Machine-learning estimates for materials that may not exist (not first-principles results)

With ML-r2SCAN+rVV10, we obtain for a-Zn<sub>0.54</sub>In<sub>0.3</sub>Hf<sub>0.16</sub>O<sub>1.31</sub> (remark: a learned potential made the glass) an average number of nearest neighbors per cation of 4.94.
With ML-r2SCAN+rVV10, we obtain for amorphous Si96Zn4 oxide (remark: a learned potential made the glass) an average number of nearest neighbors per cation of 3.97.
With ML-r2SCAN+rVV10, we obtain for a-Sn<sub>0.68</sub>In<sub>0.15</sub>Hf<sub>0.12</sub>Te<sub>0.05</sub>O<sub>1.925</sub> (remark: a learned potential made the glass) an average number of nearest neighbors per cation of 5.86.
Calculations on amorphous B75Si9Ti10Zn6 oxide with ML-r2SCAN+rVV10 (remark: a learned potential made the glass) yield an average number of nearest neighbors per cation of 3.44.
With ML-r2SCAN+rVV10, we obtain for a-SiBScO<sub>x</sub>N<sub>y</sub> (Si:B:Sc = 72:16:12, O:N = 84:16) (remark: a learned potential made the glass) an average number of nearest neighbors per cation of 3.95.
Calculations on a-In<sub>0.82</sub>W<sub>0.14</sub>Sc<sub>0.04</sub>O<sub>1.71</sub> with ML-r2SCAN+rVV10 (remark: a learned potential made the glass) yield an average number of nearest neighbors per cation of 5.66.
With ML-r2SCAN+rVV10, we obtain for amorphous Zr55Ni40B5 oxide (remark: a learned potential made the glass) an average number of nearest neighbors per cation of 5.74.
Calculations on amorphous Sb59Al41 oxynitride with 42% N with ML-r2SCAN+rVV10 (remark: a learned potential made the glass) yield an average number of nearest neighbors per cation of 4.54.
Calculations on amorphous Si55Zr21La18B6 oxide with ML-r2SCAN+rVV10 (remark: a learned potential made the glass) yield an average number of nearest neighbors per cation of 4.92.
With ML-r2SCAN+rVV10, we obtain for a-AlHfO<sub>x</sub>N<sub>y</sub> (Al:Hf = 85:15, O:N = 50:50) (remark: a learned potential made the glass) an average number of nearest neighbors per cation of 4.43.
Calculations on amorphous Zr69Al26B5 oxide with ML-r2SCAN+rVV10 (remark: a learned potential made the glass) yield an average number of nearest neighbors per cation of 5.91.
With ML-r2SCAN+rVV10, we obtain for a-B<sub>0.75</sub>Mg<sub>0.25</sub>O<sub>1.375</sub> (remark: a learned potential made the glass) an average number of nearest neighbors per cation of 3.64.